Formula, Functional, Remark, n-type Schottky barrier [eV]
La on c-BN(001), ML-r2SCAN with HSE06 band edges, this method failed a lab check, 3.6
TaV2 contact to In2AsP(001), ML-r2SCAN with HSE06 band edges, this method failed a lab check, 0.0